Machine-learning estimates for known or invented materials

With ML-HSE06 hybrid DFT, we obtain for ZrPu$_{2}$K$_{2}$Se$_{6}$ (C2/m, no. 12) an electronic permittivity of 5.54. Calculations on Sr2Sn3O8 (Pmn21) with ML-HSE06 hybrid DFT yield an electronic permittivity of 3.38. Calculations on Ga$_{2}$Zn$_{3}$Se$_{6}$ (R3, no. 146) with ML-HSE06 hybrid DFT yield an electronic permittivity of 6.25. Calculations on neodymium orthovanadate (NdVO$_{4}$) (I4$_{1}$/a, no. 88) with ML-HSE06 hybrid DFT yield an electronic permittivity of 4.25. With ML-r2SCAN meta-GGA, we obtain for BiAgS$_{2}$O$_{8}$ (P4/ncc, no. 130) an electronic permittivity of 3.54. With ML-HSE06 hybrid DFT, we obtain for W$_{2}$Zn$_{5}$O$_{12}$ (Amm2, no. 38) an electronic permittivity of 3.52. Calculations on PaSmO$_{4}$ (C2/c, no. 15) with ML-r2SCAN meta-GGA yield an electronic permittivity by r2SCAN of 4.88. With ML-PBEsol+U, on the structure from r²SCAN, we obtain for Lu$_{4}$Te$_{4}$O$_{11}$ (Pbam, no. 55) an electronic permittivity of 5.27. With ML-r2SCAN meta-GGA, we obtain for Hf$_{7}$TeO$_{16}$ (P2$_{1}$, no. 4) an electronic permittivity of 4.70. Calculations on Pb$_{3}$Fe$_{2}$Zn$_{6}$Sr$_{3}$O$_{18}$ (Cm, no. 8) with ML-r2SCAN meta-GGA yield an electronic permittivity by r2SCAN of 4.76. Calculations on Cr$_{2}$FeKO$_{8}$ (P1, no. 1) with ML-HSE06 hybrid DFT yield an electronic permittivity of 3.57. With ML-HSE06 hybrid DFT, we obtain for Ni$_{2}$Ba$_{3}$O$_{6}$ (R$\bar{3}$c, no. 167) an electronic permittivity of 4.73. With ML-HSE06 hybrid DFT, we obtain for SrGeSeO$_{6}$ (P312, no. 149) an electronic permittivity of 3.19. Calculations on Hf$_{2}$Sb$_{2}$TeS$_{5}$O (Cmcm, no. 63) with ML-HSE06 hybrid DFT yield an electronic permittivity of 10.5. Calculations on ordered CdTe$_{0.75}$S$_{0.25}$ (Pmm2, no. 25) with ML-r2SCAN meta-GGA yield an electronic permittivity by r2SCAN of 7.14. With ML-r2SCAN meta-GGA, we obtain for Ca5Ta3O13 (P-6) an electronic permittivity by r2SCAN of 3.95.